Rough figures, taken from calculations and perturbed at random

formula & space group & system & theory & remark & pair binding energy at total charge +5 [eV] \\
\hline
monoclinic HfO2 & P21/c & S_O substitutional defect and In occupying one Hf site on neighbouring sites & approximate HSE06 & In_Hf–S_O(+5) can rearrange into a lower defect; In_Hf–S_O(+5) may not be converged; the host may rearrange around S_O(+6); S_O(+6) may not be converged; a level of In_Hf–S_O may be missing & 1.99 \\